# Learned estimates of DFT results

formula, functional, remark, electron injection barrier [eV]
amorphous TiSiO4 on SiGe, ML-r2SCAN with hybrid band edges, a learned potential made the glass; this method failed a lab check, 1.34